A fitted model's guesses

We ran ML-r²SCAN+rVV10 on melt-quenched amorphous Ge46S10Se44 (remark: a learned potential made the glass) and found that its formation energy is -0.1 eV/atom.
When a dilute Hf dopant in body-centered cubic Ni is calculated with ML-r2SCAN, the heat of solution from its element is -1.0 eV.
When Nd2USi4 [Immm, no. 71] is calculated with ML-r2SCAN, the bulk modulus is 90 GPa.
When Pd (001)/polar orthorhombic hafnia-type HfO2 (210) is calculated with ML-r²SCAN+rVV10 with HSE06 band edges, the electron barrier is 3.3 eV.